| Crystal | Method | Remark | Contact angle [degrees] |
|---|---|---|---|
| Ni (111) on top of Sc2Si2O7 (111) | ML-r2SCAN+rVV10 | this method failed a lab check | 125 |
| Na (110) on top of C54-type TiSi2 (111) | ML-r2SCAN+rVV10 | this method failed a lab check | 0 |
| Ga(010) on Pt2Si(101) (ThH2 structure) | ML-r2SCAN+rVV10 | this method failed a lab check | 33 |
| Nb (110) on top of MgO (001) | ML-r2SCAN+rVV10 | this method failed a lab check | 129 |
| Bi (0001) on top of IrO2 (101) | ML-r2SCAN+rVV10 | this method failed a lab check | 0 |
| CuAu(101) on ZrN(001) (rock salt structure) | ML-r2SCAN+rVV10 | this method failed a lab check | 48 |
| In (101) on top of Ti-terminated PbTiO3 (100) | ML-r2SCAN+rVV10 | this method failed a lab check | 67 |
| Mo(110) on CaCO3(10−14) (calcite structure) | ML-r2SCAN+rVV10 | this method failed a lab check | 138 |
| In (101) on top of RhSi (110) | ML-r2SCAN+rVV10 | this method failed a lab check | 0 |
| TiN(001) on C-ended Ti3AlC(001) (antiperovskite structure) | ML-r2SCAN+rVV10 | this method failed a lab check | 77 |
| Cu3Au (111) on top of Si-terminated Ti3SiC2 (0001) | ML-r2SCAN+rVV10 | this method failed a lab check | 30 |
| Pt (001) on top of LaAlO3 (10−10) | ML-r2SCAN+rVV10 | this method failed a lab check | 118 |
| Fe (110) on top of B-terminated VB2 (0001) | ML-r2SCAN+rVV10 | this method failed a lab check | 41 |
| CuAu (101) on top of Mo-terminated SrMoO3 (001) | ML-r2SCAN+rVV10 | this method failed a lab check | 80 |
| CuZn (110) on top of rutile-type GeO2 (101) | ML-r2SCAN+rVV10 | this method failed a lab check | 96 |
| Pd (111) on top of Ti-terminated CaTiO3 (010) | ML-r2SCAN+rVV10 | this method failed a lab check | 105 |